Q: What does ML-r²SCAN give for TlPb4(PO4)3 in R3c?
A: The me* is 1.0 m_0.

Task: estimate the ML-r²SCAN result for URhBiO6 in P-31c, #163.
Answer: me* 20 m_0

Task: estimate the ML-r2SCAN+rVV10 result for ZnSr3Se4 in P2_1, #4.
Answer: me* 0.3 m_0

Task: estimate the ML-r2SCAN+rVV10 result for PbMnCl4 in P21/c.
Answer: me* 1.1 m_0

Task: estimate the ML-r2SCAN+rVV10 result for Na3Sr3Sb2P in P-62m.
Answer: me* 0.3 m_0

Q: What does ML-r²SCAN give for Ba6PoO8 in Fm-3m, #225?
A: The me* is 0.8 m_0.

Q: What does ML-r²SCAN give for RaBAsO5 in P3_221, #154?
A: The me* is 0.5 m_0.

Q: What does ML-r2SCAN+rVV10 give for Cs6Ga3Ge2B3Te15Se2 in P-1?
A: The me* is 1.4 m_0.

Task: estimate the ML-r²SCAN result for Sr3TeO6 in P-1, #2.
Answer: me* 0.5 m_0

Q: What does ML-r2SCAN+rVV10 give for Ba2FeRuS6 in P1?
A: The me* is 3 m_0.

Q: What does ML-r2SCAN+rVV10 give for Ca2N2S6 in R-3, #148?
A: The me* is 2.1 m_0.

Task: estimate the ML-r²SCAN result for CsClO4 in P4/ncc, #130.
Answer: me* 0.6 m_0

Task: estimate the ML-r²SCAN result for BSO4F in R3, #146.
Answer: me* 0.7 m_0

Q: What does ML-r²SCAN give for Zr2GeO6 in I4_1/a, #88?
A: The me* is 2.0 m_0.

Q: What does ML-r2SCAN+rVV10 give for KSb2OsCl8 in P2/m, #10?
A: The me* is 4 m_0.

Q: What does ML-r2SCAN+U+rVV10 give for VBe2TlF8 in R-3, #148?
A: The me* is 37 m_0.

Task: estimate the ML-r2SCAN+rVV10 result for PaLiKTe3 in Cmcm, #63.
Answer: me* 11 m_0

Task: estimate the ML-r²SCAN result for CdIn2TiO6 in R3.
Answer: me* 0.4 m_0

Q: What does ML-r2SCAN+rVV10 give for SrCuCeTe3 in Cmcm?
A: The me* is 1.1 m_0.

Task: estimate the ML-r2SCAN+rVV10 result for NaBiO3 in C2/m.
Answer: me* 0.4 m_0

Task: estimate the ML-r²SCAN result for NaInH2P2O8 in P2_1/c, #14.
Answer: me* 0.5 m_0

Q: What does ML-r2SCAN+rVV10 give for Cs3NdGd2Te12 in R3?
A: The me* is 0.9 m_0.

Task: estimate the ML-r2SCAN+rVV10 result for HfAg2SrSe4 in I222, #23.
Answer: me* 0.7 m_0

Task: estimate the ML-r2SCAN+U result for ScCo6Cu7O14 in R-3, #148.
Answer: me* 1.4 m_0